Estimates, from a fitted model

For each compound: ML-estimated band gap [eV]; ML-estimated formation enthalpy [eV atom⁻¹]; ML-estimated atomic volume [Å³]; ML-estimated fusion temperature [K]; ML-estimated optical dielectric constant
Ba2Ga10Te3Se14 2.3 -0.96 27.4 1200 6.4
Rb2AgIn0.53Sb0.47Cl6 2.9 -1.52 29.4 710 3.4
K6Ta0.56Nb3.44S25 2.0 -0.91 24.7 880 5.0
Na2Ce2Ga10S19 2.6 -1.22 22.3 1300 4.9
Sr2Hf0.3Ti1.7O6 (Pm-3m) 3.3 -3.49 12.12 2200 5.2
CsCuGeS3 2.2 -0.82 26.2 950 4.7
K2Ti0.2Ta0.8AgS4 2.3 -1.15 27.0 1000 4.3
Ge0.96Pb0.04O2 4.1 -1.89 11.04 1300 3.6
O0.04N0.96 6.4 0.20 17.87 92 1.9
KHfCuSe3 (Cmcm) 1.1 -1.25 23.9 1300 7.6
cadmium germanium nitride 2.2 -0.13 13.06 1600 5.5
Cs0.5Rb0.5HgSbSe3 1.7 -0.59 31.6 800 6.9
KZnAgS2 2.8 -0.90 22.9 1100 4.7
La2TaHO6 (P2_1/c) 4.5 -3.24 13.27 2000 4.3
TaHg2N3 1.7 -0.11 15.20 1200 8
GaAs0.99N0.01 1.3 -0.40 22.5 1400 11
FeCl0.8S1.2 1.5 -0.74 18.74 1000 6.7
GaBi3S6 1.4 -0.46 24.5 1000 10
Mg0.995Al0.005O (R-3m) 7.8 -3.14 9.23 3000 2.9
Mg0.8Co0.2SiO3 4.7 -3.03 10.65 1700 2.6
Rb0.01Cs0.99 3.6 -0.09 111.6 290 3.5
Cs4Cd2Sb2Se7 2.2 -0.91 36.1 940 4.9
K2Sr3ZnSi2Se9 3.0 -1.46 27.8 1200 4.8
In2Bi3Se7F 0.9 -0.62 25.8 1000 14
MgIr2Sn4S6 1.1 -0.69 20.9 1300 12
NaY0.6La0.4Sb2S6 1.7 -0.98 24.2 980 7.3
SiAsS 1.8 -0.48 22.8 960 6.8
Lu3Se2O4 2.0 -2.99 16.33 1900 6.3
CsPbBr1.63Cl1.37 2.6 -1.53 37.0 800 3.9
Sr2ZnO3 4.1 -2.65 14.95 1800 3.6
Cs0.98Rb0.02I3 1.7 -0.92 47.6 570 4.6
Y1.8Ce0.2Na0.3O2.92 4.9 -3.73 14.10 2200 3.8